Surrogate-model predictions

α-Al2O3 (R-3c), Y on Al's site next to interstitial Cl by ML-HSE06 -> binding energy (positive if they attract) (between neutral defects) 0.55 eV